Rough figures, taken from calculations and perturbed at random.

As for a substitutional zirconium impurity at the hafnium site complexed with a substitutional scandium impurity at the hafnium site in HfO2 (hafnia) (Pca2_1, No. 29), the binding energy (positive if they attract) (between neutral defects) with approximate HSE06 comes out at 0.08 eV.
The approximate r2SCAN with HSE06 band edges prediction for the electron barrier of Mo3P on F-terminated diamond(001) (remark: this method failed its lab check) is 1.53 eV.
According to approximate r2SCAN, the activation energy of diffusion for migration of the Mo_Pt–V_Pt pair in Pt (platinum) equals 2.83 eV.
Estimated electron barrier from the first layer into the second for In0.0625Ga0.9375As0.625Sb0.375/GaAs on AlAs0.875Sb0.125(001) (approximate HSE06 + SOC): -0.17 eV.
The approximate PBE0 prediction for the transition level above valence band (-2/-3) of a substitutional tantalum impurity at the hafnium site complexed with a substitutional silicon impurity at the hafnium site in monoclinic hafnia (remark: some electrons of Si_Hf–Ta_Hf(-2) may be the host's own; some electrons of Si_Hf–Ta_Hf(-3) may be the host's own) is 6.0 eV.
Result for an oxygen-site vacancy complexed with a substitutional yttrium impurity at the aluminum site in corundum (aluminum oxide) (remark: a lower state of Y_Al–v_O(+3) may be missing), approximate HSE06 level, transition level above valence band (+3/+2): 0.00 eV.
Entry for a β-Al0.5In0.5GaO3/β-AlGaO3 heterostructure, (001) orientation, at the in-plane lattice constant of β-Ga2O3: approximate dielectric-dependent hybrid + SOC electron barrier from the first layer into the second = 0.89 eV.
For a system consisting of C on O's site next to Si on In's site in bixbyite In2O3 (Ia-3) (remark: the host may rearrange around C_O–Si_In(+7); C_O–Si_In(+7) may not be converged), the approximate HSE06 metastable transition level below conduction band (+7/+6) is 1.57 eV.
